Predictions of a model fitted to DFT for materials that may not exist (not first-principles results)

We ran ML-r2SCAN+rVV10 on C2/m TaSb2(20-1) on Pnma BaCu2S2(101) and found that its shortest distance across is 2.51 Å.

When Sc6GeSb2Se3 (C2/m, #12) is calculated with ML-DFT-r2SCAN, the transverse sound speed is 3.13 km/s.